Properties predicted by machine learning for real and hypothetical materials (not first-principles results)

With ML-r²SCAN, we obtain for Li2Ca2SiTe (space group P21/c) a shear elastic modulus of 26.8 GPa.
Calculations on YAgGe (yttrium silver germanide) (space group P-62m) with ML-r²SCAN yield a shear elastic modulus of 56 GPa.
Calculations on NiCuInZnY$_7$ (space group P4/mmm) with ML-r²SCAN yield a shear elastic modulus of 31.0 GPa.
With ML-r²SCAN, we obtain for CaBeO2 (space group P3121) a shear elastic modulus of 90 GPa.
With ML-r²SCAN, we obtain for Si5O(NbO4)6 (space group P-31c) a shear elastic modulus of 70 GPa.
Calculations on Y$_2$ScGe$_2$ (yttrium scandium germanide) (space group P4/mbm) with ML-GGA-PBEsol yield a shear elastic modulus of 58 GPa.
With ML-r²SCAN, we obtain for NaPt$_3$Hg$_5$ intermetallic (space group Aem2) a shear elastic modulus of 20.1 GPa.
With ML-r²SCAN, we obtain for Mg2Co2Ga (space group Immm) a shear elastic modulus of 44.7 GPa.